ML-r2SCAN predicts that tetragonal Ga6AuMg (space group P4/mmm) has a bulk modulus of 67 GPa.
ML-r2SCAN with hybrid band edges predicts that amorphous P0.6Si0.4O1.7 on GaN (remark: a learned potential made the glass; this method failed a lab check) has an electron barrier of 4.63 eV.
ML-r2SCAN+rVV10 gives the graphite/single-layer PtTe2 junction a unrelaxed work of separation of 0.28 J/m².
ML-r2SCAN gives CeV2Al (space group P21/m) an estimated band gap of 0.00 eV.